Rough figures, taken from calculations and perturbed at random

With approximate HSE06, we obtain for an interstitial Li atom next to the Al-on-Ga substitution in β-Ga2O3 a binding energy at E_F = mid-gap of -0.12 eV.
Calculations on a nearest-neighbor pair of chlorine in place of one selenium atom and chlorine in place of one selenium atom in 2H-WSe2 [P63/mmc] with approximate HSE06 yield a binding energy with the Fermi level at the conduction band's bottom of 0.69 eV.
Calculations on the nearest-neighbour pair of a single Sr atom replacing Hf and a single Li interstitial in monoclinic HfO2 [P21/c] with approximate HSE06 yield a pair binding energy at total charge -1 of 0.75 eV.
Calculations on a complex of Mo in place of one In atom and a Si atom occupying an In site in c-In2O3 with approximate HSE06 yield a complex binding energy with E_F at mid-gap of -0.25 eV.